Q: What does ML-r2SCAN + SOC give for CaSrOTe (Pca21)?
A: The conduction-band spin splitting is 0 meV.

Q: What does ML-r2SCAN + SOC give for cesium francium silver hydride (Cs3FrAg2H6) (#164)?
A: The conduction-band spin splitting is 0 meV.